Estimated by a model fitted to DFT

At the surrogate r2SCAN+rVV10 level, orthorhombic BiTi8O7 (010) covered by α-Ga (100) shows an interfacial work of separation of 1.4 J/m2.
At the surrogate r2SCAN+rVV10 level, Pm-3m SrTl(110) on Pnma Sb2Se3(100) (remark: this method failed a lab check: work of separation) shows an interfacial work of separation of 1.1 J/m2.
According to surrogate r2SCAN+rVV10, I4/mmm ZrAl3(001) on P43212 Cu2S(101) (remark: this method failed a lab check: work of separation) has an interfacial work of separation of 1.8 J/m2.
At the surrogate r2SCAN+rVV10 level, AgMg (110) on PtCoO2 (01−12) (remark: this method has passed no lab check, and failed one on pairs that react) shows an interfacial work of separation of 2.2 J/m2.
At the surrogate r2SCAN+rVV10 level, orthorhombic NiGe (011) covered by orthorhombic Y4C5 (010) shows an interfacial work of separation of 2.4 J/m2.
According to surrogate r2SCAN+rVV10, orthorhombic Na2PtO2 (010) covered by hexagonal TiSe (10-10) (remark: this method failed a lab check: work of separation) has an interfacial work of separation of 0.7 J/m2.
At the surrogate r2SCAN+rVV10 level, Pt(001) on YAlO3(100) (orthorhombic perovskite structure) (remark: this method failed a lab check: a work of adhesion's change between two substrates) shows an interfacial work of separation of 1.6 J/m2.
According to surrogate r2SCAN+rVV10, tetragonal ZrH2 (101) covered by tetragonal WB (112) has an interfacial work of separation of 2.9 J/m2.